{"formula": "C13H10N2O6S", "sg": "P-1", "xc": "ML-HSE06", "predicted band gap E_g [eV]": 3.03}
{"formula": "V3NiP2", "sg": "P21/m", "case": "(10-1) surface", "xc": "ML-r2SCAN", "specific surface energy [J/m2]": 2.06}
{"formula": "V6Zn4GaBO22", "sg": "P-42m", "xc": "ML-r2SCAN", "effective mass of electrons [m_0]": 6.4}
{"formula": "La2NiSi3", "sg": "I4/m", "xc": "ML-r2SCAN", "plasma frequency [eV]": 2.52}
{"formula": "LaGa2Al2", "sg": "I4/mmm", "xc": "ML-r2SCAN", "ρ(300 K) [μΩ-cm]": 22.1}
{"formula": "LaMnFeS4", "sg": "Imma", "xc": "ML-r2SCAN, averaged at 300 K, over all directions", "average hole effective mass [m_0]": 1.41}
{"formula": "amorphous La0.49Si0.34Sr0.09Y0.08OxNy (N/(N+O) = 0.15)", "xc": "ML-r2SCAN", "remark": "a learned potential made the glass", "form. energy [eV/atom]": -3.13}
{"formula": "foordite tin niobate", "case": "N_O", "xc": "ML-r2SCAN with HSE06 band edges", "remark": "further charges may be stable", "(0/-) CTL above the VBM [eV]": 0.43}
{"formula": "AlAuO3", "sg": "P21/c", "xc": "ML-r2SCAN", "shear modulus [GPa]": 62}
{"formula": "CoPd5Si3", "sg": "Amm2", "xc": "ML-r2SCAN", "predicted band gap E_g [eV]": 0.00}
{"formula": "film of Ce(111) on TiSi-terminated Ti5Si3(0001)", "xc": "ML-r2SCAN+rVV10", "remark": "this method failed a lab check", "interfacial cleavage energy [J/m2]": 2.99}
{"formula": "ScNb(PO4)2", "sg": "C2/m", "xc": "ML-r2SCAN", "hole effective mass m_p* [m_0]": 9.9}
{"formula": "CuS/4H-SiC(000-1)", "xc": "ML-r2SCAN", "interfacial energy per unit area (γ_int) [J/m2]": 1.18}
{"formula": "ZrTi2Au", "sg": "P4_2/mmc", "xc": "ML-r2SCAN", "bulk elastic modulus [GPa]": 135}
{"formula": "Ti3Au2N2Sb", "sg": "R3m", "xc": "ML-r2SCAN", "predicted band gap E_g [eV]": 0.00}
{"formula": "Fe2BeB2", "sg": "P4/mbm", "xc": "ML-r2SCAN", "remark": "without LO-TO splitting", "top zone-centre optical mode [cm-1]": 862}
{"formula": "VZn6CrRu6Au10", "sg": "P-42m", "xc": "ML-HSE06", "predicted band gap E_g [eV]": 0.00}
{"formula": "SrF2In", "sg": "Pmma", "xc": "ML-r2SCAN", "predicted band gap E_g [eV]": 0.00}
{"formula": "Li2Pa3AgSe9", "sg": "Pm-3m", "xc": "ML-r2SCAN+rVV10", "hole effective mass m_p* [m_0]": 0.46}
{"formula": "Tl3P11", "sg": "Cm", "xc": "an ML model of an optimally tuned hybrid", "predicted band gap E_g [eV]": 1.22}
{"formula": "rhombohedral Al2O3(0001) with a xenotime TbPO4(100) overlayer", "xc": "ML-r2SCAN+rVV10", "remark": "this method failed a lab check", "work of separation (WoS) [J/m2]": 1.34}
{"formula": "Hg0.625Mg0.375S/Al0.375Ga0.625As heterojunction (substrate: GaAs(001))", "xc": "ML-HSE06 with spin–orbit coupling", "remark": "this method failed a lab check", "band offset CBM(second layer) − CBM(first layer) [eV]": 1.21}
{"formula": "amorphous Ge0.73Zn0.27O1.73", "xc": "ML-r2SCAN", "remark": "a learned potential made the glass", "static dielectric constant": 8.3}
{"formula": "NiMnF4", "sg": "C2/c", "xc": "ML-r2SCAN+U", "hole effective mass m_p* [m_0]": 10.3}